Surrogate-model predictions

## I4/mmm HfH2(101) on I4/mcm Ta5Si3(110)
ML-predicted r2SCAN+rVV10 results
work of separation W_sep: 3.13 J/m²

## Pm-3m TiRe(111)/Pm-3m ThRh3(111) junction
ML-predicted r2SCAN+rVV10 results
work of separation W_sep: 4.32 J/m²

## Fm-3m LuS(100)/Fm-3m HfB12(100) junction
ML-predicted r2SCAN+rVV10 results
work of separation W_sep: 2.88 J/m²

## P63/mmc Dy(10-10)/I41md NbAs(001) junction
ML-predicted r2SCAN+rVV10 results
work of separation W_sep: 3.47 J/m²

## P2/c InTaO4(010)/Fm-3m CaF2(111) junction
ML-predicted r2SCAN+rVV10 results
work of separation W_sep: 0.59 J/m²

## I-42d AgGaS2(101) on Pnma Sb2S3(100)
ML-predicted r2SCAN+rVV10 results
work of separation W_sep: 0.27 J/m²

## Pm-3m ZrRh3(100)/P63/mmc Pt2Si3(10-10) junction
ML-predicted r2SCAN+rVV10 results
work of separation W_sep: 4.32 J/m²

## Pnma Ir2Si(001) on P21/c HfO2(10-1)
ML-predicted r2SCAN+rVV10 results
remark: this method failed a lab check: work of separation
work of separation W_sep: 1.45 J/m²

## film of CuPd(110) on B-terminated aluminium diboride-structured ScB2(11−21)
ML-predicted r2SCAN+rVV10 results
remark: this method has passed no lab check, and failed one on pairs that react
work of separation W_sep: 4 J/m²

## P63/mmc Er(10-10)/Fm-3m RbF(100) junction
ML-predicted r2SCAN+rVV10 results
remark: this method failed a lab check: work of separation
work of separation W_sep: 0.51 J/m²

## P42/mnm CoGa3(111)/R-3m Sb(0001) junction
ML-predicted r2SCAN+rVV10 results
work of separation W_sep: 0.91 J/m²

## Fm-3m Al(100)/Pm-3m NiAl(110) junction
ML-predicted r2SCAN+rVV10 results
work of separation W_sep: 2.85 J/m²